Estimates, from a fitted model

For each compound: ML-estimated bandgap [electron volts]; ML-estimated Debye θ [K]; ML-estimated polycrystalline shear modulus [GPa]; ML-estimated thermal conductivity κ [W m⁻¹ K⁻¹]
Ti0.5Si0.5PbS3 | 1.55 212 18 0.69
MnSe1.72Te0.28 | 1.22 235 25 1.5
Cmc21 Ba2YNdS5 | 2.73 265 30 1.0
P-6m2 SnNaPbO3F | 3.57 277 28 1.5
Hf4.9Ti0.1O8 | 1.88 426 90 4.2
K0.08Cs0.92NbWO6 | 3.43 327 46 1.5
K1.125Cs0.125Bi7.25Pb3.5Se15 | 0.46 165 19 0.63
Rb2B2Sb2O7 | 3.87 269 19 1.5
Pnma Ba0.6Eu0.4Fe1.79Se3 | 0.52 200 18 1.3
Y5Er3Ti2O16 | 3.56 475 80 1.9
Cs2SrNd4Cd2Se10 | 2.26 184 20 0.69
Ag2EuSe4Sn | 1.53 158 15 0.53
TeH2 | 3.23 136 4.7 4.8
Gd0.15Eu2.85O4Br | 2.63 300 45 3.3
Hf0.68Ti0.32Se2 | 0.43 200 23 2.9
Ca1.98Sr0.02NI | 2.84 306 35 2.5